About these data: all values are estimated by a machine-learned model of the named method and are neither calculated nor measured. Some random noise has been added.

Q: What is the ML-predicted r2SCAN+rVV10 interfacial work of separation (both surfaces relaxed, impurity retained by the one that binds it more strongly) for osmium(0001) bonded to calcium fluoride (111) (fluorite structure) with S impurities at 1.0e15 cm⁻² in between (remark: this method failed a lab check: a work of adhesion's change between two substrates)? A: about 0.54 J/m2.
Note on gold(111)/Ti-terminated lead titanate (100) (tetragonal perovskite structure) with O at a coverage of 0.22 ML between film and substrate (remark: this method failed a lab check: a work of adhesion's change between two substrates): relaxed work of adhesion with ML-predicted r2SCAN+rVV10 is 1.25 J/m2.
We report the ML-predicted r2SCAN+rVV10 relaxed work of separation for the CuZn(110)/dimolybdenum carbide (111) (ζ-Fe2N structure) junction incorporating 1.1e15 atoms/cm² of P (remark: this method has passed no lab check, and failed one on pairs that react) as 1.39 J/m2.
For the relaxed interfacial work of separation of the calcium(111)/Al-terminated vanadium aluminum carbide (0001) (211 MAX structure) interface after the addition of 4.3 H atoms per square nanometre (remark: this method has passed no lab check, and failed one on pairs that react), ML-predicted r2SCAN+rVV10 yields 1.7 J/m2.
ML-predicted r²SCAN puts the work of separation (relaxed separated slabs minus the joined interface, per unit area, with the impurity on its preferred side) for the tin(100)/Sc-terminated scandium diboride (0001) (aluminium diboride structure) boundary decorated with Cl at 4.5 atoms per nm² (remark: not checked against measurements) at about 0.6 J/m2.
The short answer is that the ML-predicted r2SCAN+rVV10 film-substrate work of separation (including relaxation, with the impurity remaining on the surface where it is more stable) for a layer of nickel(111) on a substrate of Hf-terminated strontium hafnate (010) (orthorhombic perovskite structure) with Si impurities at 6.0e14 cm⁻² sandwiched between them (remark: this method failed a lab check: a work of adhesion's change between two substrates) is 1.43 J/m2.
As for CuAu(101)/lanthanum aluminate (10-10) (rhombohedral perovskite structure) with 2.9 atoms/nm² of Cr between film and substrate (remark: not checked against measurements), the relaxed interfacial work of separation with ML-predicted r²SCAN comes out at 1.0 J/m2.
With the ML-predicted r²SCAN functional, the work of adhesion (energy per area to part the interface into relaxed surfaces, leaving the impurity where the energy is lower) for an overlayer of nickel(111) on alumina(11-20) (corundum structure) with H at a dose of 8.4e14 cm^-2 at the buried interface (remark: not checked against measurements) works out to 0.7 J/m2.
Q: What is the ML-predicted r2SCAN+rVV10 interfacial work of separation for the iridium(111)-on-sodium oxide (111) (antifluorite structure) interface carrying 2/3 ML of O (remark: this method failed a lab check: a work of adhesion's change between two substrates)? A: 0.76 J/m2.
Within the ML-predicted r²SCAN approximation, the interfacial work of separation for indium(101) on disilicon dinitride oxide (010) (sinoite structure) with S impurities at 1.4e15 cm⁻² where the two meet (remark: not checked against measurements) takes the value 0.6 J/m2.
Based on ML-predicted r²SCAN, the relaxed work of separation (cost per unit area of detaching the film, with the impurity on the more favourable face) for dititanium nitride (101) (anti-rutile structure) coated with lanthanum(111), with 1.1e15 Cl atoms per square centimetre at the boundary (remark: not checked against measurements) is estimated at about 0.8 J/m2.
Question: For the gold(111)/K-terminated potassium magnesium fluoride (001) (cubic perovskite structure) stack with O at an areal density of 7.4 nm^-2 between the layers (remark: not checked against measurements), what is the relaxed work of separation in ML-predicted r²SCAN? Answer: 0.3 J/m2.
Using ML-predicted r2SCAN+rVV10, we find that the relaxed work of adhesion for gallium nitride (10-10) (wurtzite structure) coated with tin(100), with B impurities at 7.0e14 cm⁻² at the boundary (remark: this method failed its lab check) is 1.10 J/m2.
ML-predicted r²SCAN puts the relaxed work of adhesion for ruthenium aluminide (110) on vanadium carbide (110) (rock salt structure) with Zr impurities at 8.3e14 cm⁻² between them (remark: not checked against measurements) at 3.71 J/m2.
Turning to the aluminum(001)/Ti-terminated titanium diboride (0001) (aluminium diboride structure) boundary decorated with a sheet density of 1.4e15 S atoms per cm² (remark: not checked against measurements), the ML-predicted r²SCAN interfacial work of separation amounts to 1.36 J/m2.
For reference, the ML-predicted r2SCAN+rVV10 work of separation (relaxed, with the impurity staying on whichever surface gives the lower energy) for the palladium(001)/zirconia(110) (polar orthorhombic hafnia structure) stack with 2.7 atoms/nm² of P between the layers (remark: this method failed a lab check: a work of adhesion's change between two substrates) is 1.43 J/m2.
